Estimated by a model fitted to DFT

With surrogate DFT-HSE06, we obtain for rhenium substituting for tungsten adjacent to beryllium substituting for tungsten in 2H-WSe2 a binding energy (positive if they attract) (Be_W(-1) + Re_W(+1) → Be_W–Re_W(0)) of 0.58 eV. With surrogate DFT-HSE06, we obtain for the nickel interstitial adjacent to the hydrogen interstitial in cubic diamond (C) a binding energy (positive if they attract) (between neutral defects) of 1.41 eV. Calculations on the sodium interstitial adjacent to silicon substituting for hafnium in monoclinic HfO2 with surrogate DFT-HSE06 yield a binding energy (positive if they attract) (between neutral defects) of 1.87 eV. Calculations on tin substituting for aluminum adjacent to beryllium substituting for aluminum in theta-Al2O3 with ML-estimated DFT-HSE06 yield a binding energy (positive if they attract) (Fermi level at the conduction band's bottom) of -0.16 eV. Calculations on Cu on Ga's site next to Fe on Ga's site in wurtzite GaN in P63mc with ML-predicted DFT-HSE06 yield a binding energy (positive if they attract) (Cu_Ga(0) + Fe_Ga(0) → Cu_Ga–Fe_Ga(0)) of 0.29 eV. Calculations on strontium substituting for molybdenum adjacent to chlorine substituting for sulfur in 2H-MoS2 with surrogate DFT-HSE06 yield a binding energy (positive if they attract) (Cl_S(+1) + Sr_Mo(-2) → Cl_S–Sr_Mo(-1)) of 1.49 eV. With ML-estimated DFT-HSE06, we obtain for the fluorine interstitial adjacent to the carbon interstitial in zinc-blende CdTe a binding energy (positive if they attract) (C_i(0) + F_i(-1) → C_i–F_i(-1)) of 0.38 eV. Calculations on niobium substituting for tin adjacent to calcium substituting for tin in rutile SnO2 in P42/mnm with ML-predicted DFT-HSE06 yield a binding energy (positive if they attract) (Ca_Sn(0) + Nb_Sn(+1) → Ca_Sn–Nb_Sn(+1)) of 0.64 eV.